# A fitted model's guesses for materials that may not exist

Task: estimate the ML-r2SCAN+rVV10 with HSE06 band edges result for an InOF(101) (Fddd)/MgMoN$_2$(10$\bar{1}$2) (P6$_3$/mmc) junction.
Answer: band offset VBM(InOF) − VBM(MgMoN$_2$) -3.36 eV

Task: estimate the ML-r2SCAN+rVV10 with HSE06 band edges result for a CaHCl(001) (P4/nmm)/Si(100) (Fd$\bar{3}$m) junction, lattice match 3.
Answer: band offset VBM(CaHCl) − VBM(Si) -2.26 eV

Task: estimate the ML-r2SCAN+rVV10 with HSE06 band edges result for an YCuS$_2$(100) (Pnma)/Cu$_3$TaS$_4$(100) (P$\bar{4}$3m) junction.
Answer: band offset VBM(YCuS$_2$) − VBM(Cu$_3$TaS$_4$) 0.07 eV

Task: estimate the ML-r2SCAN+rVV10 with HSE06 band edges result for a BN(0001) (P6$_3$/mmc)/NiBr$_2$(0001) (R$\bar{3}$m) junction, lattice match 2.
Answer: band offset VBM(BN) − VBM(NiBr$_2$) 0.50 eV

Q: What does ML-r2SCAN+rVV10 with HSE06 band edges give for a K$_2$Se$_3$(100) (Cmc2$_1$)/HfSiO$_4$(101) (I4$_1$/amd) junction?
A: The band offset VBM(K$_2$Se$_3$) − VBM(HfSiO$_4$) is 2.16 eV.

Task: estimate the ML-r2SCAN+rVV10 with HSE06 band edges result for a SrBr$_2$(001) (P4/n)/Rh$_2$S$_3$(100) (Pbcn) junction.
Answer: band offset VBM(SrBr$_2$) − VBM(Rh$_2$S$_3$) -1.98 eV

Task: estimate the ML-r2SCAN+rVV10 with HSE06 band edges result for Pa-3 MgTe2(110) on Fm-3m CaSe(100).
Answer: band offset VBM(MgTe$_2$) − VBM(CaSe) 0.55 eV

Task: estimate the ML-r2SCAN+rVV10 with HSE06 band edges result for C2/c YNbO4(22-1) on P63mc PbI2(0001) [4H polytype].
Answer: band offset VBM(YNbO$_4$) − VBM(PbI$_2$) -1.59 eV

Q: What does ML-r2SCAN+rVV10 with HSE06 band edges give for a LuVO$_4$(100) (I4$_1$/amd)/CsPbBr$_3$(010) (Pnma) junction?
A: The band offset VBM(LuVO$_4$) − VBM(CsPbBr$_3$) is -2.90 eV.

Task: estimate the ML-r2SCAN+rVV10 with HSE06 band edges result for Fm-3m Cs2TeBr6(111) on R-3c Al2O3(0001).
Answer: band offset VBM(Cs$_2$TeBr$_6$) − VBM(Al$_2$O$_3$) 0.53 eV

Q: What does ML-r2SCAN+rVV10 with HSE06 band edges give for a PrOI(001) (P4/nmm)/C(110) (Fd$\bar{3}$m) junction (remark: 4f levels left out)?
A: The band offset VBM(PrOI) − VBM(C) is -0.05 eV.

Q: What does ML-r2SCAN+rVV10 with HSE06 band edges give for R-3m RbLuO2(0001) on Fm-3m RbH(100)?
A: The band offset VBM(RbLuO$_2$) − VBM(RbH) is 1.90 eV.